Estimates, from a fitted model

Columns: ML-estimated fundamental gap [eV]; ML-estimated volume per atom [Å³]; ML-estimated melting temperature [K]; ML-estimated heat of formation [eV/atom]; ML-estimated room-temperature thermal conductivity [W/(m K)]
SrCo2O6, 0.90 12.4 1300 -1.43 5.2
Fe$_{0.9}$Mg$_{0.1}$O$_4$Sb$_2$, 1.97 15.5 1100 -1.53 2.38
Eu$_6$Cr$_2$S$_{10}$, 1.29 22 1700 -1.96 1.39
CsInSiS$_4$, 3.52 28 1100 -1.09 0.97
RbNaSe, 2.70 31 1100 -1.29 1.27
Ge0.07Te0.06Pb0.94Se0.93, 0.24 29 1200 -0.47 1.04
Ca$_4$CsIn$_5$Te$_{12}$, 1.49 35 1100 -0.97 0.58
Sn$_{0.9966}$S$_{0.25}$O$_{0.75}$, 1.04 20 1100 -1.21 2.82
Cs$_6$Te$_{11}$O$_{36}$, 1.37 15.5 1300 -1.33 3.20
In$_{2.085}$S$_{2.7}$Se$_{0.3}$, 2.03 23 1300 -0.73 1.60
MgZnTeO, 2.35 19.8 1400 -1.53 2.90
K2Sm2In2Cd3Se10, 2.08 29 1200 -1.22 0.75
Tb$_{0.97}$Gd$_{0.03}$CuH$_3$SO$_7$, 3.31 10.5 970 -1.83 2.01
Ba$_{0.97}$Ca$_{0.03}$Se, 3.46 35 2100 -2.32 3.58
Al$_8$Cd$_{12}$Ge$_{17}$Se$_{58}$, 2.26 26 1100 -0.62 0.74
GdZn2.97Cd0.03As3, 0.56 21 1400 -0.64 2.36